# Estimates from a network trained on simulations for possibly hypothetical materials (not calculations)

Crystal	Symmetry	System	Method	Remark	Result
BiScO3/Ca0.5Pb0.5ZrO3 on BiIn0.5Y0.5O3(001)	-	-	an ML model of a dielectric-dependent hybrid+SOC	this method failed a lab check	hole barrier from the first layer into the second -0.21 eV
Rb2TaSBr5	I4mm	-	ML-r²SCAN+rVV10	-	mean electron effective mass 1.25 m_e
Cd4AlO5	I4/m	-	ML-DFT-PBEsol	-	bulk modulus 144 GPa
amorphous Co80Zr14Al6 oxide	-	-	ML-DFT-r2SCAN	a learned potential made the glass	static dielectric constant 15.0
Dy2Sc2Pt2Au5	P3m1	(11-20)-oriented surface	ML-DFT-r2SCAN	-	work function 3.95 eV
a-Al-Si-Zn-Sr-O (cation ratio Al:Si:Zn:Sr = 54:34:8:4)	-	-	ML-r²SCAN with HSE06's shift	a learned potential made the glass; this method failed a lab check	estimated Tauc gap 5.45 eV
K6Ti2O7	P21/c	(0 0 1)-oriented surface, from the bulk band edges	ML-DFT-HSE06	-	ionization energy 5.09 eV
ordered LaZnIn0.25Ga0.75Te3	P21/m	at T = 300 K	ML-r²SCAN+rVV10	-	isotopically pure lattice thermal conductivity 0.57 W/(m K)